Surrogate-model predictions

Within surrogate HSE06, Sn on C's site next to interstitial Co in C (Fd-3m) (remark: shallow levels aren't counted) is found to have an E(0/-) - E_VBM of 4.11 eV.
Mo_i migration in wurtzite aluminium nitride (P63mc) (3+ charge state) was studied in ML-predicted HSE06, where its migration barrier equals 2.26 eV.
Hafnium-site indium complexed with hafnium-site molybdenum in ferroelectric orthorhombic hafnium dioxide was studied in ML-predicted HSE06 (remark: shallow levels aren't counted), where its E_CBM - E(-/2-) equals 1.39 eV.
Oxygen-site arsenic complexed with germanium-site gallium in rutile germanium oxide (P42/mnm) was studied in estimated HSE06, where its pairing energy for Fermi energy at mid-gap (energy cost of separating the pair) equals 0.27 eV.